Surrogate-model predictions.

[ML-r2SCAN meta-GGA] crystalline TiTa on amorphous HfO2 (remark: a learned potential made the glass; this method failed a lab check): effective work function = 3.7 eV
[ML-r2SCAN meta-GGA] largely disordered Mo3Zr on amorphous ZrO2 (remark: a learned potential made the glass; this method failed a lab check): effective work function = 3.8 eV
[ML-r2SCAN meta-GGA] crystalline Mo3AuN4 on amorphous ZrO2, with 7 O/nm² at the interface (remark: a learned potential made the glass; this method failed a lab check): effective work function = 5.3 eV
[ML-r2SCAN meta-GGA] In3Ru on amorphous SiO2 (remark: a learned potential made the glass; this method failed a lab check): effective work function = 4.0 eV
[ML-r2SCAN meta-GGA] IrSr on amorphous ZrO2, with 4.5 O/nm² at the interface (remark: a learned potential made the glass; this method failed a lab check): effective work function = 3.6 eV
[ML-r2SCAN meta-GGA] CuMo on amorphous HfSiO4, with 4.5 O/nm² at the interface (remark: a learned potential made the glass; this method failed a lab check): effective work function = 4.9 eV
[ML-r2SCAN meta-GGA] In3Ni on amorphous SiO2 (remark: a learned potential made the glass; this method failed a lab check): effective work function = 4.1 eV
[ML-r2SCAN meta-GGA] Mg3W on amorphous Al2O3 (remark: a learned potential made the glass; this method failed a lab check): effective work function = 3.4 eV
[ML-r2SCAN meta-GGA] Co3Nb on amorphous HfO2, with 2 O/nm² at the interface (remark: a learned potential made the glass; this method failed a lab check): effective work function = 4.3 eV
[ML-r2SCAN meta-GGA] RuSi3 on amorphous HfO2 (remark: a learned potential made the glass; this method failed a lab check): effective work function = 3.8 eV
[ML-r2SCAN meta-GGA] crystalline IrMo on amorphous ZrO2 (remark: a learned potential made the glass; this method failed a lab check): effective work function = 4.4 eV
[ML-r2SCAN meta-GGA] Rh3Zn on amorphous Al2O3 (remark: a learned potential made the glass; this method failed a lab check): effective work function = 4.6 eV
[ML-r2SCAN meta-GGA] PtHf on amorphous HfO2 (remark: a learned potential made the glass; this method failed a lab check): effective work function = 3.6 eV
[ML-r2SCAN meta-GGA] Rh3Ti on amorphous ZrO2 (remark: a learned potential made the glass; this method failed a lab check): effective work function = 4.5 eV
[ML-r2SCAN meta-GGA] Nb3Be on amorphous Al2O3 (remark: a learned potential made the glass; this method failed a lab check): effective work function = 3.9 eV
[ML-r2SCAN meta-GGA] MoSr on amorphous SiO2 (remark: a learned potential made the glass; this method failed a lab check): effective work function = 2.9 eV